Calculated results with some random noise added

hafnium dioxide (HfO<sub>2</sub>) (space group P2<sub>1</sub>/c, no. 14), Br<sub>i</sub> migration, monoclinic, +1 charge state
functional: approximate HSE06
migration barrier (within the (1 0 0) plane): 1.67 eV